Estimates, from a fitted model

Columns: ML-estimated formation enthalpy [eV/atom]; ML-estimated atomic volume [Å³]
Dy6UNi6As4O28 is -2.49 12.40
K2NaPuI6 is -1.55 43.0
Cl11 La1 Th2 is -2.53 27.5
Ir1 La1 Ru2 U1 is -0.46 19.86
ThS3 [P21/m] is -1.78 23.6
orthorhombic H4 S5 U1 [Pbcn, no. 60] is -0.63 19.25
Ca3 Th5 is -0.05 35.2
Ni3 Pu5 is -0.25 20.5
Mn12Pu is -0.06 13.47
As1 Se6 U2 is -1.02 25.2
Sc6UWO14 is -3.60 11.92
Mn5 Th1 is -0.11 16.19
Ga1 U3 is -0.18 20.9
U1.3Ti1.7O6 is -3.49 12.50
ThPt3 is -1.05 18.37
protactinium(V) fluoride is -3.88 15.37
thorium(II) oxide is -3.09 16.29
Th3P [Cmcm] is -0.83 27.9
In3 Th5 is -0.38 30.5
O3 Pu1 Sr1 is -3.45 15.48
O6 U1 W1 is -2.66 16.19
monoclinic I5 Pa1 [P21/c, no. 14] is -1.01 43.5
Co1 Er2 Ga8 Np1 is -0.53 18.19
Sr6ThSi3Ge is -0.53 31.7
Np1 Pt2 is -0.88 18.71
plutonium(II) hydride is -0.61 12.56
tetragonal K4 O5 U1 [I4/m, no. 87] is -2.53 17.98
Ta1 Th2 is -0.03 27.5
USeO4 [I41/amd] is -2.35 15.28
F18 Na7 O6 Th2 V3 is -3.18 13.61
Bi2.96Th0.04Fe5O12 is -1.55 13.51
H5 I3 Np5 Zr1 is -0.78 20.3